Machine-learning estimates, not calculations

ML-estimated r2SCAN meta-GGA run on wurtzite aluminium nitride (P6_3mc), Pt interstitial migration, doubly positive finished: migration barrier = 1.67 eV